Neural-network predictions for possibly hypothetical materials (not first-principles results).

Calculations on CaY2V12SnPt2 (P-3) with ML-r2SCAN meta-GGA yield an imaginary dielectric function ε_2 (interband only) at 1 eV of 44.6.
With ML-r2SCAN meta-GGA, we obtain for scandium monotelluride (ScTe) (Pmmn) an imaginary dielectric function ε_2 (interband only) at 1 eV of 10.7.
Calculations on the La-Ir-Cu compound La2Ir2Cu (Immm) with ML-r2SCAN meta-GGA yield an imaginary dielectric function ε_2 (interband only) at 1 eV of 27.7.
With ML-r2SCAN meta-GGA, we obtain for SrNi2Sn2 (I4/mmm) an imaginary dielectric function ε_2 (interband only) at 1 eV of 14.5.
Calculations on the Ba-Pt-Ag compound Ba2Pt5Ag5 (Pmmm) with ML-r2SCAN meta-GGA yield an imaginary dielectric function ε_2 (interband only) at 1 eV of 14.3.
With ML-r2SCAN meta-GGA, we obtain for the Ca-Rh-Ga compound CaRhGa2 (Cmcm) an imaginary dielectric function ε_2 (interband only) at 1 eV of 28.4.
Calculations on the strontium molybdenum silver arsenide SrMoAgAs2 (I-4m2) with ML-r2SCAN meta-GGA yield an imaginary dielectric function ε_2 (interband only) at 1 eV of 12.5.
Calculations on the aluminum selenide Al3Se (R-3m) with ML-r²SCAN+rVV10 yield an imaginary dielectric function ε_2 (interband only) at 1 eV of 36.4.